At the ML-DFT (r2SCAN) level, V<sub>3</sub>Cd on an amorphous HfO<sub>2</sub> substrate (remark: a learned potential made the glass; this method failed a lab check) shows an effective work function (EWF) of 3.7 eV. According to ML-DFT (r2SCAN), Nb<sub>3</sub>Mo on an amorphous Al<sub>2</sub>O<sub>3</sub> substrate, with 2 O/nm² at the interface (remark: a learned potential made the glass; this method failed a lab check) has an effective work function (EWF) of 4.0 eV. According to ML-DFT (r2SCAN), HfSn on an amorphous Al<sub>2</sub>O<sub>3</sub> substrate (remark: a learned potential made the glass; this method failed a lab check) has an effective work function (EWF) of 4.0 eV. At the ML-DFT (r2SCAN) level, Al<sub>3</sub>Ru on an amorphous HfSiO<sub>4</sub> substrate (remark: a learned potential made the glass; this method failed a lab check) shows an effective work function (EWF) of 3.9 eV.